Within ML-r2SCAN+rVV10, Re (0001) on calcium hexaboride-structured LaB6 (111) (remark: this method failed a lab check) is found to have an interfacial cleavage energy of 2.95 J/m2.

Tl3SrBiTe4 (P63mc) was studied in ML-r²SCAN, where its isotope-pure κph at T = 300 K, averaged over directions (BTE, r2SCAN) equals 0.40 W/m-K.

Within ML-RPBE, Hf4SiN4 (0 0 1) (I4/m) is found to have a ΔE_OH* (RPBE) of -1.13 eV.

Within ML-r2SCAN+rVV10 with HSE06 band edges, substitutional Mn on the Mg site (Mn_Mg) in ordered MgTe0.75Se0.25 (Pmn2_1) (in the growth that favours it most) (remark: further charges may be stable) is found to have a defect formation enthalpy with the Fermi energy at midgap of 0.01 eV.

amorphous Al58La42 oxide was studied in ML-r2SCAN with HSE06's shift (remark: a learned potential made the glass; this method failed a lab check), where its estimated band gap energy by the Tauc method equals 5.80 eV.

K2SrInSb2 (Pmc21) was studied in ML-r2SCAN+rVV10, where its elastic shear modulus equals 12.5 GPa.

Within ML-r2SCAN+rVV10 with HSE06 band edges, Mg(0001) on LaPO4(001) (monazite structure) is found to have an Ec − EF at the interface of 2.07 eV.

Within ML-RPBE, the (51-1) surface of Pt8Al2Sb (C2/m) is found to have an E_ads(S) from RPBE of -1.18 eV.